Estimates for ideal, clean interfaces

Q: What does surrogate r²SCAN+rVV10 give for MnSb(10$\bar{1}$0) [P6$_{3}$/mmc] on LaCuOSe(100) [P4/nmm] (remark: this method failed a lab check: work of separation)?
A: The ideal work of separation (W$_{sep}$) is 0.64 J m⁻².

Task: estimate the surrogate r²SCAN+rVV10 result for C(111) [Fd$\bar{3}$m] on Ho$_{2}$O$_{2}$Se(0001) [P$\bar{3}$m1].
Answer: ideal work of separation (W$_{sep}$) 1.58 J m⁻²

Task: estimate the surrogate r²SCAN+rVV10 result for YSi(010) [Cmcm] on ZrS$_{3}$(001) [P2$_{1}$/m] (remark: this method failed a lab check: work of separation).
Answer: ideal work of separation (W$_{sep}$) 1.78 J m⁻²

Q: What does surrogate r²SCAN+rVV10 give for BaTiO$_{3}$(110) [P4mm] on AgAuF$_{4}$(110) [I4/mcm]?
A: The ideal work of separation (W$_{sep}$) is 1.18 J m⁻².

Task: estimate the surrogate r²SCAN+rVV10 result for Ta(110) [Im$\bar{3}$m] on Ag$_{2}$SeO$_{4}$(011) [Fddd] (remark: this method failed a lab check: work of separation).
Answer: ideal work of separation (W$_{sep}$) 4.69 J m⁻²

Q: What does surrogate r²SCAN+rVV10 give for YB$_{2}$(11$\bar{2}$0) [P6/mmm] on Y$_{2}$BiO$_{2}$(001) [I4/mmm]?
A: The ideal work of separation (W$_{sep}$) is 2.29 J m⁻².

Q: What does surrogate r²SCAN+rVV10 give for LiZn(100) [Fd$\bar{3}$m] on CdSnAs$_{2}$(100) [I$\bar{4}$2d] (remark: this method failed a lab check: work of separation)?
A: The ideal work of separation (W$_{sep}$) is 1.41 J m⁻².

Q: What does surrogate r²SCAN+rVV10 give for VB(001) [Cmcm] on KNO$_{3}$(11$\bar{2}$0) [R3m] (remark: this method failed a lab check: work of separation)?
A: The ideal work of separation (W$_{sep}$) is 1.27 J m⁻².

Q: What does surrogate r²SCAN+rVV10 give for Fm-3m NdS(100) on P43212 ZnP2(001) (remark: this method failed a lab check: work of separation)?
A: The ideal work of separation (W$_{sep}$) is 0.84 J m⁻².

Q: What does surrogate r²SCAN+rVV10 give for V(110) [Im$\bar{3}$m] on Ti$_{3}$Al(10$\bar{1}$0) [P6$_{3}$/mmc]?
A: The ideal work of separation (W$_{sep}$) is 4.5 J m⁻².

Task: estimate the surrogate r²SCAN+rVV10 result for Pd$_{4}$Se(100) [P$\bar{4}$2$_{1}$c] on Ga$_{2}$O$_{3}$(100) [C2/m] (remark: this method failed a lab check: work of separation).
Answer: ideal work of separation (W$_{sep}$) 1.13 J m⁻²

Task: estimate the surrogate r²SCAN+rVV10 result for Gd$_{3}$BiO$_{3}$(20$\bar{1}$) [C2/m] on CdCl$_{2}$(0001) [R$\bar{3}$m].
Answer: ideal work of separation (W$_{sep}$) 1.11 J m⁻²

Task: estimate the surrogate r²SCAN+rVV10 result for ZrGe(001) [Pnma] on SrMg$_{2}$Sb$_{2}$(0001) [P$\bar{3}$m1] (remark: this method failed a lab check: work of separation).
Answer: ideal work of separation (W$_{sep}$) 1.25 J m⁻²

Task: estimate the surrogate r²SCAN+rVV10 result for ErAs(100) [Fm$\bar{3}$m] on SnO(001) [P4/nmm] (remark: this method failed a lab check: work of separation).
Answer: ideal work of separation (W$_{sep}$) 0.51 J m⁻²

Task: estimate the surrogate r²SCAN+rVV10 result for Cr(110) on TaB(111) (CrB structure) (remark: this method has passed no lab check, and failed one on pairs that react).
Answer: separation work 4.42 J m⁻²

Q: What does surrogate r²SCAN+rVV10 give for Nb$_{3}$Ge(110) [Pm$\bar{3}$n] on SrMnO$_{3}$(110) [Pm$\bar{3}$m] (remark: this method failed a lab check: work of separation)?
A: The ideal work of separation (W$_{sep}$) is 3.59 J m⁻².

Q: What does surrogate r²SCAN+rVV10 give for P63/mmc MoS2(0001) on C2/c SrGa4O7(001)?
A: The ideal work of separation (W$_{sep}$) is 0.3 J m⁻².

Q: What does surrogate r²SCAN+rVV10 give for R-3m NaInS2(10-11) on R-3m CdCl2(0001)?
A: The ideal work of separation (W$_{sep}$) is 0.21 J m⁻².

Task: estimate the surrogate r²SCAN+rVV10 result for MgV$_{2}$O$_{6}$(10$\bar{1}$) [C2/m] on RbLuO$_{2}$(0001) [R$\bar{3}$m].
Answer: ideal work of separation (W$_{sep}$) 0.55 J m⁻²

Task: estimate the surrogate r²SCAN+rVV10 result for Bi$_{2}$TeO$_{6}$(110) [Cmce] on CuGaO$_{2}$(01$\bar{1}$2) [R$\bar{3}$m].
Answer: ideal work of separation (W$_{sep}$) 0.95 J m⁻²

Q: What does surrogate r²SCAN+rVV10 give for ZrSi(001) [Cmcm] on Na(110) [Im$\bar{3}$m]?
A: The ideal work of separation (W$_{sep}$) is 1.01 J m⁻².

Q: What does surrogate r²SCAN+rVV10 give for a Pt(111) coating on molybdite-type MoO$_{3}$(100) (remark: this method failed a lab check: a work of adhesion's change between two substrates)?
A: The separation work is 0.67 J m⁻².

Task: estimate the surrogate r²SCAN+rVV10 result for CuAlSe$_{2}$(101) [I$\bar{4}$2d] on ZnTe(110) [F$\bar{4}$3m].
Answer: ideal work of separation (W$_{sep}$) 0.51 J m⁻²

Q: What does surrogate r²SCAN+rVV10 give for Fm-3m Cs2TeBr6(100) on I-4 Cu2ZnSnSe4(001)?
A: The ideal work of separation (W$_{sep}$) is 0.38 J m⁻².

Task: estimate the surrogate r²SCAN+rVV10 result for Au(100) [Fm$\bar{3}$m] on CuAl$_{2}$(101) [I4/mcm].
Answer: ideal work of separation (W$_{sep}$) 2.91 J m⁻²

Task: estimate the surrogate r²SCAN+rVV10 result for CsHgF$_{3}$(110) [Pm$\bar{3}$m] on Si(100) [Fd$\bar{3}$m].
Answer: ideal work of separation (W$_{sep}$) 2.05 J m⁻²

Task: estimate the surrogate r²SCAN+rVV10 result for Fm-3m Pd(111) on P6/mmm SrPd5(0001).
Answer: ideal work of separation (W$_{sep}$) 3.38 J m⁻²

Q: What does surrogate r²SCAN+rVV10 give for Cu$_{3}$Al(100) [Pmmn] on YGe(111) [Cmcm]?
A: The ideal work of separation (W$_{sep}$) is 2.2 J m⁻².

Q: What does surrogate r²SCAN+rVV10 give for R-3m LiPb(10-11) on Pnnm FeAs2(010) (remark: this method failed a lab check: work of separation)?
A: The ideal work of separation (W$_{sep}$) is 1.18 J m⁻².

Q: What does surrogate r²SCAN+rVV10 give for Rh(111) [Fm$\bar{3}$m] on HgCdTe$_{2}$(100) [P$\bar{4}$m2] [zincblende (110)] (remark: this method failed a lab check: work of separation)?
A: The ideal work of separation (W$_{sep}$) is 1.81 J m⁻².

Q: What does surrogate r²SCAN+rVV10 give for Pnma IrGe(101) on I41/amd ScVO4(101) (remark: this method failed a lab check: work of separation)?
A: The ideal work of separation (W$_{sep}$) is 0.72 J m⁻².

Task: estimate the surrogate r²SCAN+rVV10 result for a RuAl(110) coating on anti-CdI2-type Nb$_{2}$C(01$\bar{1}$2) (remark: this method has passed no lab check, and failed one on pairs that react).
Answer: separation work 3.77 J m⁻²